| crystal | method | remark | Φ_Bn [eV] |
|---|---|---|---|
| Fd-3m LaNi2(111) on R-3m GeSb2Te4(0001) | ML-r2SCAN+rVV10 with HSE06 band edges | this method failed a lab check | 0.01 |
| R-3c Ni3C(01-12) on P4/nmm TmOI(001) | ML-r2SCAN+rVV10 with HSE06 band edges | this method failed a lab check; 4f levels left out | 0.95 |
| Zn(10-10)/PbS(110) stack | ML-r2SCAN+rVV10 with HSE06 band edges | this method failed a lab check | -0.27 |
| Ti3AlN(110)/MgO(100) stack | ML-r2SCAN+rVV10 with HSE06 band edges | this method failed a lab check | 1.92 |
| Na(110)/LaInO3(110) stack, coincidence cell 2 | ML-r2SCAN+rVV10 with HSE06 band edges | this method failed a lab check | 1.06 |
| LaPb3(111)/hexagonal GaN(10-10) stack | ML-r2SCAN+rVV10 with HSE06 band edges | this method failed a lab check | 1.16 |
| HfMo2(100)/AgInS2(110) stack | ML-r2SCAN+rVV10 with HSE06 band edges | this method failed a lab check | 0.06 |
| Pd(100)/BAs(111)B stack, coincidence cell 2 | ML-r2SCAN+rVV10 with HSE06 band edges | this method failed a lab check | 1.43 |
| Pm-3m VTc(110) on P-3m1 BaMg2Sb2(10-11), fit 2 | ML-r2SCAN+rVV10 with HSE06 band edges | this method failed a lab check | 0.18 |
| SrPd2(110)/Ba2ZnBi2(011) stack | ML-r2SCAN+rVV10 with HSE06 band edges | this method failed a lab check | 0.28 |
| Pnnm CuSe2(010) on I4122 CdAs2(110) | ML-r2SCAN+rVV10 with HSE06 band edges | this method failed a lab check | 0.65 |
| WC(10-10)/InGaP2(112) [zincblende (110)] stack | ML-r2SCAN+rVV10 with HSE06 band edges | this method failed a lab check | 0.48 |
| Na(110)/PbF4(001) stack, coincidence cell 2 | ML-r2SCAN+rVV10 with HSE06 band edges | this method failed a lab check | -0.17 |
| Hf2Ge(112)/4H SiC(0001)A stack | ML-r2SCAN+rVV10 with HSE06 band edges | this method failed a lab check | 1.52 |
| TaN(10-10) [P-62m]/B(10-11) stack, coincidence cell 2 | ML-r2SCAN+rVV10 with HSE06 band edges | this method failed a lab check | 1.47 |
| Al(100)/Ba5Nb4O15(0001) stack | ML-r2SCAN+rVV10 with HSE06 band edges | this method failed a lab check | 0.47 |
| ScAs(100)/cubic C(100) stack | ML-r2SCAN+rVV10 with HSE06 band edges | this method failed a lab check | 4.35 |
| I4/m Ti4O5(101) on Fm-3m Li2Se(110), fit 3 | ML-r2SCAN+rVV10 with HSE06 band edges | this method failed a lab check | 0.84 |
| Ru(10-11)/CuScO2(11-20) stack | ML-r2SCAN+rVV10 with HSE06 band edges | this method failed a lab check | 2.02 |
| TiGa3(001)/Li3Sb(100) stack, coincidence cell 3 | ML-r2SCAN+rVV10 with HSE06 band edges | this method failed a lab check | 0.64 |
| ScAs(100)/Bi4Te3(10-14) stack | ML-r2SCAN+rVV10 with HSE06 band edges | this method failed a lab check | 0.11 |
| FeCo(110)/Pd3P2S8(0001) stack | ML-r2SCAN+rVV10 with HSE06 band edges | this method failed a lab check | 0.96 |
| R-3m PtCoO2(0001) on Ima2 Ca2Al2O5(010) | ML-r2SCAN+rVV10 with HSE06 band edges | this method failed a lab check | 2.71 |
| NiGe(001)/SrV2O6(100) stack | ML-r2SCAN+rVV10 with HSE06 band edges | this method failed a lab check | 0.48 |
| Ag(100)/Ag2SiS3(001) stack | ML-r2SCAN+rVV10 with HSE06 band edges | this method failed a lab check | 1.04 |
| TiTe2(0001)/Ag2BaGeS4(100) stack | ML-r2SCAN+rVV10 with HSE06 band edges | this method failed a lab check | 1.16 |
| TiAlN2(001) [rock salt (100)]/Ge(100) stack | ML-r2SCAN+rVV10 with HSE06 band edges | this method failed a lab check | 0.84 |
| Al(100)/As2O5(100) stack | ML-r2SCAN+rVV10 with HSE06 band edges | this method failed a lab check | -0.18 |
| NdCd(100)/NaCl(100) stack | ML-r2SCAN+rVV10 with HSE06 band edges | this method failed a lab check; 4f levels left out | 0.77 |
| Pt(111)/PdP2O6(010) stack | ML-r2SCAN+rVV10 with HSE06 band edges | this method failed a lab check | 2.00 |
| Y3Ge5(011)/CsAu(110) stack | ML-r2SCAN+rVV10 with HSE06 band edges | this method failed a lab check | 0.01 |
| SrHg(100)/cubic LaAlO3(100) stack, coincidence cell 3 | ML-r2SCAN+rVV10 with HSE06 band edges | this method failed a lab check | 0.46 |